These calculated values have been blurred a little, so none is exact.

Question: For monolayer MoS2 on a Pd(111) electrode, what is the work of adhesion W_adh for rigid separation in approximate r2SCAN+rVV10? Answer: 1.3 J/m^2.
The approximate HSE06 functional places the metastable (0/1−) defect level below the bottom of the conduction band for F on O's site in alpha-Al2O3 (R-3c) at about 0.78 eV.
The E_seg relative to the bulk for sample 2 of the junction between amorphous Zr0.50Si0.50 and the underlying Si with one As atom in an interstice of the film (site 2, coordination shell of 4 Zr and 3 Si), according to approximate HSE06+SOC, is about -1.1 eV.
In the approximate HSE06 description of a magnesium-for-zinc substitution next to a zinc vacancy defect in monoclinic InGaZnO4 (P2/m, an ordered alloy) (remark: the host may rearrange around Mg_Zn–v_Zn(0)), the metastable (0/1−) defect level above the top of the valence band is about 1.35 eV.
